Rough figures, taken from calculations and perturbed at random

{"formula": "ordered Hf0.5Zr0.5O2", "sg": "Pc, #7", "case": "Al–W complex (Al_Zr–W_Hf), ordered arrangement of the alloy atoms", "xc": "approximate HSE06", "binding energy (positive if they attract) (Al_Zr(-1) + W_Hf(+1) → Al_Zr–W_Hf(0)) [eV]": 0.16}
{"formula": "wurtzite AlN", "sg": "P63mc", "case": "C on N's site next to Ca on Al's site", "xc": "approximate HSE06", "binding energy (positive if they attract) (C_N(0) + Ca_Al(-1) → C_N–Ca_Al(-1)) [eV]": 0.82}
{"formula": "zircon-type ZrSiO4", "case": "As_i migration, q = +3", "xc": "approximate r²SCAN", "migration barrier (along [0 0 1]) [eV]": 1.36}
{"formula": "hexagonal BN", "case": "Si_i migration, q = +2", "xc": "approximate HSE06", "migration barrier (within the (0 0 1) plane) [eV]": 0.39}